{"compound": "Hf0.64Al0.18Ti0.18O1.91 glass", "method": "ML-r2SCAN+rVV10", "remark": "a learned potential made the glass", "Young's modulus [GPa]": 148}